# ML estimates for known or invented materials (not simulated directly)

Zn2Mo3O8 (P63mc), at 300 K
functional: ML-r2SCAN+U
lattice contribution to thermal conductivity in the isotopically pure limit: 10.8 W m⁻¹ K⁻¹

Ir₃Si(110)/TiO₂(101) [P4₂/mnm] interface
functional: ML-r2SCAN+rVV10 with HSE06 band edges
remark: this method failed a lab check
electron Schottky barrier: 0.80 eV

C2/m CuAl(001) on Pnma Cs2S(001)
functional: ML-r2SCAN+rVV10 with HSE06 band edges
remark: this method failed a lab check
electron Schottky barrier: 1.49 eV

Ca₂AuSb (Fm3̄m, no. 225)
functional: ML-r2SCAN+rVV10
modulus of elasticity in shear: 29.4 GPa